Estimates, from a fitted model

For each compound: ML-estimated band gap [eV]; ML-estimated high-frequency permittivity; ML-estimated energy of formation [eV/atom]; ML-estimated bulk modulus [GPa]; ML-estimated highest optical phonon frequency [cm⁻¹]
Ga2FeS3.6Se0.4, 1.80 6.2 -0.8 49.6 406
tetragonal Ba2Mn0.99Mo0.01Ag1.86Se2O2 (No. 139), 1.21 6.7 -1.7 60 399
ZnSiSb0.06As1.94, 1.77 10.4 -0.24 76 410
C0.9S0.1, 2.31 5.2 0.13 56 1748
PbSb0.94Bi0.06O2Cl, 2.70 5.4 -1.4 48.7 589
SmV1.2P0.8IO9, 2.97 3.87 -2.3 60 1112
AgGeAsS5, 2.29 6.6 -0.27 30.4 434
HYTi4O10, 3.35 4.86 -3.2 157 1414
Pd3SO6 (C2/c), 2.01 5.0 -1.0 62 1117
monoclinic SnAg2Rb2Se4 (No. 13), 1.90 5.5 -0.74 20.6 237
Sc2Zn5Ba3O11, 3.78 3.84 -2.7 115 672
Ti2HfNCl9, 2.63 3.75 -1.8 15.5 704
Cs2As2PdSe6, 1.29 6.4 -0.60 15.6 305
Sr3Ag2Ge2Se8, 1.93 6.7 -1.1 41.9 266
MnBi2N4.8O1.2, 1.44 8.3 0.01 66 1097
SnBaK2S4, 3.30 4.15 -1.5 23.7 360
PtAg2S2, 0.79 10.4 -0.24 73 345
HgEuSe2, 1.49 8.5 -1.3 42.4 161
Na3YbV2O8, 3.30 3.14 -2.7 76 928
SmClO0.75Se0.25, 3.76 4.46 -3.2 73 499
Cs0.45Ag0.5Cr0.6Yb0.4Te2, 0.39 9.8 -0.79 31.3 217
Cu2SeO3, 2.48 4.89 -0.76 48.1 737
Rb2SBr6, 2.06 4.68 -1.0 15.7 310
HgBi2Se3.56Te0.44, 0.44 19.7 -0.29 45.3 167